crystal  space group  functional  remark  result
MnCuAsF  P4mm  ML-r2SCAN+rVV10  -  formation enthalpy -1.04 eV atom⁻¹
Sr₂Si(100) with a HgCdO₂(111̄) overlayer  -  ML-r2SCAN+rVV10  this method failed a lab check  ideal work of separation (W_sep) 1.78 J/m^2